Surrogate-model predictions

At the surrogate HSE06 level, the S_O-V_O complex in α-Al2O3 (remark: shallow levels aren't counted) shows a ε(-1/-2) referenced to the valence band edge of 7.68 eV.
According to surrogate HSE06, the 1NN complex of the Cr_i defect with a single B atom replacing N in hexagonal BN has a binding energy with pair and constituents neutral of 4.72 eV.